| Compound | Symmetry | Theory | Elastic constant (C13) [GPa] |
|---|---|---|---|
| Si$_{4}$P$_{3}$Pt$_{10}$ | I4/mmm, No. 139 | ML-DFT-r2SCAN | 131 |
| Al$_{4}$Au$_{4}$Y$_{3}$ | Immm, No. 71 | ML-DFT-r2SCAN | 75 |
| ZnMnV | P-62m, No. 189 | ML-DFT-r2SCAN | 47 |
| Bi$_{2}$SrO$_{4}$ | C2/m, No. 12 | ML-r²SCAN+rVV10 | 17 |
| Pd3O2 | I4/mmm | ML-r²SCAN+rVV10 | 143 |
| Mg$_{38}$PbO$_{39}$ | I4/m, No. 87 | ML-DFT-r2SCAN | 95 |
| Rh2SiGe | P21/m | ML-DFT-r2SCAN | 134 |
| Ca6Zn2GaRu | R-3m | ML-DFT-r2SCAN | 20 |
| GaNbTiGe$_{3}$ | C2, No. 5 | ML-DFT-r2SCAN | 58 |
| Al$_{3}$CuCr$_{2}$ | P4/mmm, No. 123 | ML-DFT-r2SCAN | 82 |
| WSc3 | P63/mmc | ML-DFT-r2SCAN | 54 |
| Nb$_{2}$Ba$_{4}$O$_{9}$ | P-1, No. 2 | ML-DFT-r2SCAN | 63 |
| Ru$_{2}$NiTa$_{5}$ | P-4m2, No. 115 | ML-DFT-r2SCAN | 151 |
| CrCuGdO$_{4}$ | Imma, No. 74 | ML-r²SCAN+U | 122 |
| Rh$_{3}$Mo$_{3}$Zn$_{4}$Ti$_{18}$ | R3, No. 146 | ML-DFT-r2SCAN | 98 |
| HfZnGe | I4/mmm | ML-DFT-r2SCAN | 64 |